Values estimated by a neural network for known or invented materials:

| Formula | Method | Remark | Ideal work of separation [J/m^2] |
|---|---|---|---|
| KMgH3 (110) [Pm-3m] grown on InN (11-20) [P6_3mc] | ML-r²SCAN+rVV10 | this method failed a lab check | 1.4 |
| BiAlO3 (11-20) [R3c] grown on BaMgF4 (010) [Cmc2_1], lattice match 2 | ML-r²SCAN+rVV10 | this method failed a lab check | 0.8 |
| AuSn4 (110) [Ccce] grown on GaP (110) [F-43m] | ML-r²SCAN+rVV10 | this method failed a lab check | 0.9 |
| Mg2Ge (111) [Fm-3m] grown on Si2N2O (010) [Cmc2_1] | ML-r²SCAN+rVV10 | this method failed a lab check | 1.8 |
| F-43m InAs(110) on R-3m CsICl2(01-12) | ML-r²SCAN+rVV10 | this method failed a lab check | 0.5 |
| K3As (10-10) [P6_3/mmc] grown on Al5C3N (0001) [P6_3/mmc] | ML-r²SCAN+rVV10 | this method failed a lab check | 0.3 |
| SrTl (110) [Pm-3m] grown on Ba2ZnN2 (001) [I4/mmm] | ML-r²SCAN+rVV10 | this method failed a lab check | 0.8 |
| TiSe (10-10) [P6_3/mmc] grown on RuSi (110) [P2_13] | ML-r²SCAN+rVV10 | this method failed a lab check | 2.0 |
| AlGa3N4 (010) [Cm] [wurtzite (11-20)] grown on Lu2SiO5 (20-1) [C2/c] | ML-r²SCAN+rVV10 | this method failed a lab check | 1.6 |
| NaCl (100) [Fm-3m] grown on PbTiO3 (100) [P4mm] | ML-r²SCAN+rVV10 | this method failed a lab check | 0.8 |
| Sn (101) [I4_1/amd] grown on PtAl (111) [P2_13] | ML-r²SCAN+rVV10 | this method failed a lab check | 2.5 |
| ScSe (100) [Fm-3m] grown on AgScO2 (01-12) [R-3m] | ML-r²SCAN+rVV10 | this method failed a lab check | 1.3 |